Estimates for ideal, clean interfaces

| crystal | theory | work of separation per unit area [J/m²] |
|---|---|---|
| I4/mcm Pt3Ge(112) on P42/mnm IrO2(100) | ML-predicted r2SCAN+rVV10 | 2.3 |
| rhombohedral Ca₂Pt₃O₈(0001)/orthorhombic Na₂PtO₂(011) junction | ML-predicted r2SCAN+rVV10 | 1.5 |
| rhombohedral BaNiF₆(101̄0)/cubic LiCl(100) junction | ML-predicted r2SCAN+rVV10 | 0.3 |
| rhombohedral Sr₃P₂O₈(0001)/hexagonal BeO(0001)A junction | ML-predicted r2SCAN+rVV10 | 2.3 |